Machine-learning estimates, not calculations

ML-predicted r2SCAN+rVV10 run on Pm-3m SrZrO3(110) on I4/mmm Th2N2Te(103) finished: work of separation = 1.6 J/m²
ML-predicted r2SCAN+rVV10 run on Ta(110) on MgWO4(010) (wolframite structure) (remark: this method failed a lab check: a work of adhesion's change between two substrates) finished: work of separation = 1.7 J/m²
ML-predicted r2SCAN+rVV10 run on ScPO4(110) (I4_1/amd) covered by BaGeO3(001) (P2_12_12_1) finished: work of separation = 0.8 J/m²
ML-predicted r2SCAN+rVV10 run on GdScO3(100) (Pnma) covered by HfS2(0001) (P-3m1) finished: work of separation = 0.5 J/m²
ML-predicted r2SCAN+rVV10 run on LiCl(100) (Fm-3m) covered by SrGeO3(11-1) (C2/c) finished: work of separation = 0.5 J/m²
ML-predicted r2SCAN+rVV10 run on film of Ni(001) on Ta2O5(111) (remark: this method failed a lab check: a work of adhesion's change between two substrates) finished: work of separation = 1.7 J/m²
ML-predicted r2SCAN+rVV10 run on ZrOS(110) (P2_13) covered by MoSe2(0001) (P6_3/mmc) finished: work of separation = 0.3 J/m²
ML-predicted r2SCAN+rVV10 run on Cmce P(010) on C2/m Sc2Si2O7(010) finished: work of separation = 0.4 J/m²
ML-predicted r2SCAN+rVV10 run on KYS2(0001) (R-3m) covered by TaS2(0001) (P6_3/mmc) (remark: this method failed a lab check: work of separation) finished: work of separation = 0.4 J/m²
ML-predicted r2SCAN+rVV10 run on YB12(111) (Fm-3m) covered by Cu3Al(100) (Pmmn) finished: work of separation = 4.2 J/m²
ML-predicted r2SCAN+rVV10 run on CaAgAs(0001) (P-62m) covered by GaGeTe(0001) (R-3m) finished: work of separation = 0.4 J/m²
ML-predicted r2SCAN+rVV10 run on NiF2(110) (P4_2/mnm) covered by HfN(100) (Fm-3m) (remark: this method failed a lab check: work of separation) finished: work of separation = 1.6 J/m²
ML-predicted r2SCAN+rVV10 run on InP(110) (F-43m) covered by HfO2(001) (P4_2/nmc) finished: work of separation = 0.7 J/m²
ML-predicted r2SCAN+rVV10 run on VB(010) (Cmcm) covered by WN(0001) (P-6m2) finished: work of separation = 6.8 J/m²
ML-predicted r2SCAN+rVV10 run on Zr3O(0001) (R-3c) covered by LaRh2(111) (Fd-3m) finished: work of separation = 3.2 J/m²
ML-predicted r2SCAN+rVV10 run on SrCuAs(0001) (P6_3/mmc) covered by Ag(111) (Fm-3m) (remark: this method failed a lab check: work of separation) finished: work of separation = 0.9 J/m²